Calculated results with some random noise added

{"compound": "monoclinic HfO2", "system": "nearest-neighbour pair of F at a site normally held by O and Al substituting for Hf", "method": "approximate HSE06", "ε(+1/0) above the valence band maximum [eV]": -0.11}
{"compound": "wurtzite GaN", "space_group": "P63mc", "system": "complex of an extra H atom between lattice sites and S occupying one N site at nearest-neighbour separation", "method": "approximate HSE06", "fixed-charge binding energy (q = +2) [eV]": -0.79}
{"compound": "SiC", "system": "Cl interstitial in charge state +1, 4H", "method": "approximate HSE06", "migration barrier (within the (0 0 1) plane) [eV]": 2.31}
{"compound": "α-Al2O3", "space_group": "R-3c", "system": "Hf_Al-La_Al complex", "method": "approximate HSE06", "binding energy (positive if they attract) (between neutral defects) [eV]": 0.84}
{"compound": "monoclinic ZrO2", "system": "nearest-neighbor pair of Ta replacing a Zr atom and N substituting for O", "method": "approximate HSE06", "thermodynamic charge transition level (+5/+3) from the valence band [eV]": 0.49}
{"compound": "HfZrO4", "space_group": "Pc", "system": "nearest-neighbour pair of the Ti-on-Hf substitution and the Al_Hf substitutional defect, an ordered alloy", "method": "approximate HSE06", "remark": "Al_Hf–Ti_Hf can rearrange into a lower defect", "CBM-referenced depth of ε(-2/-3) [eV]": 0.12}